Output of a DFT surrogate for real and hypothetical materials (not first-principles results).

[ML-r2SCAN+rVV10 with HSE06 band edges] Ni(001) bonded to rutile-type ZnF2(110): electron injection barrier = 1.71 eV
[ML-r2SCAN+rVV10 with HSE06 band edges] Ti(0001) bonded to Si-terminated X1 oxyorthosilicate-type La2SiO5(010): electron injection barrier = 1.50 eV